Surrogate-model predictions

Within ML-predicted r2SCAN+rVV10, Ni2Si(100) deposited on Ti2Se(100) is found to have an interfacial work of separation of 3.7 J m⁻².
a Rh(001) coating on Nb2C(0001) (anti-CdI2 structure) was studied in ML-predicted r2SCAN+rVV10 (remark: this method has passed no lab check, and failed one on pairs that react), where its interfacial work of separation equals 6.4 J m⁻².
Within ML-predicted r2SCAN+rVV10, Cmcm NiB(111) on P4/mbm V3B2(201) is found to have an interfacial work of separation of 4.6 J m⁻².
Nb2B3(010) deposited on cubic GaN(110) was studied in ML-predicted r2SCAN+rVV10 (remark: this method failed a lab check: work of separation), where its interfacial work of separation equals 3.4 J m⁻².
Within ML-predicted r2SCAN+rVV10, Fm-3m InTe(110) on F-43m ZnTe(100) (remark: this method failed a lab check: work of separation) is found to have an interfacial work of separation of 0.6 J m⁻².
Within ML-predicted r2SCAN+rVV10, TiSi2(010) [Cmcm] deposited on Na2Te(110) (remark: this method failed a lab check: work of separation) is found to have an interfacial work of separation of 0.9 J m⁻².
TaSb2(20-1) deposited on Ni2Ge(100) was studied in ML-predicted r2SCAN+rVV10, where its interfacial work of separation equals 2 J m⁻².
Within ML-predicted r2SCAN+rVV10, Cd(10-10) deposited on YNiSb(110) (remark: this method failed a lab check: work of separation) is found to have an interfacial work of separation of 1.6 J m⁻².
Ga(010) on GeO2(101) (rutile structure) was studied in ML-predicted r2SCAN+rVV10 (remark: this method failed a lab check: a work of adhesion's change between two substrates), where its interfacial work of separation equals 1.7 J m⁻².
Within ML-predicted r2SCAN+rVV10, Ho(0001) deposited on KO(110) (remark: this method failed a lab check: work of separation) is found to have an interfacial work of separation of 2.9 J m⁻².
Within ML-predicted r2SCAN+rVV10, Ti(0001) deposited on Ti5Al2C3(0001) is found to have an interfacial work of separation of 4.4 J m⁻².
Within ML-predicted r2SCAN+rVV10, LiPd(10-11) deposited on tetragonal MoO2(100) is found to have an interfacial work of separation of 2.4 J m⁻².
Within ML-predicted r2SCAN+rVV10, CoSi(100) deposited on MgF2(110) (remark: this method failed a lab check: work of separation) is found to have an interfacial work of separation of 0.7 J m⁻².
Within ML-predicted r2SCAN+rVV10, a Na(110) coating on Mo-ended Mo3Si(001) (A15 structure) (remark: this method has passed no lab check, and failed one on pairs that react) is found to have an interfacial work of separation of 1.3 J m⁻².
Within ML-predicted r2SCAN+rVV10, Ni3N(0001) deposited on In(001) is found to have an interfacial work of separation of 2.8 J m⁻².
Fm-3m Au(111) on P-3m1 Ni2In3(10-10) was studied in ML-predicted r2SCAN+rVV10, where its interfacial work of separation equals 2.4 J m⁻².
Within ML-predicted r2SCAN+rVV10, BP(100) deposited on BeF2(10-11) is found to have an interfacial work of separation of 1.3 J m⁻².
Ti3AlC(100) deposited on Cu2ZnGeTe4(001) was studied in ML-predicted r2SCAN+rVV10 (remark: this method failed a lab check: work of separation), where its interfacial work of separation equals 2.4 J m⁻².
Within ML-predicted r2SCAN+rVV10, Ta3B2(110) deposited on YbHg(110) is found to have an interfacial work of separation of 2.8 J m⁻².
Within ML-predicted r2SCAN+rVV10, Nb2GaC(0001) deposited on CdTe(111)A (remark: this method failed a lab check: work of separation) is found to have an interfacial work of separation of 2.3 J m⁻².
Pm-3n V3Sb(100) on Pm-3m FeNi3(100) was studied in ML-predicted r2SCAN+rVV10, where its interfacial work of separation equals 4.7 J m⁻².
Within ML-predicted r2SCAN+rVV10, Cmcm Pd3Te2(021) on P63/mmc Tl(10-10) is found to have an interfacial work of separation of 1.4 J m⁻².
NbAu2(11-20) deposited on In(001) was studied in ML-predicted r2SCAN+rVV10, where its interfacial work of separation equals 2.4 J m⁻².
Within ML-predicted r2SCAN+rVV10, TeO2(101) deposited on MgB4(101) is found to have an interfacial work of separation of 2.1 J m⁻².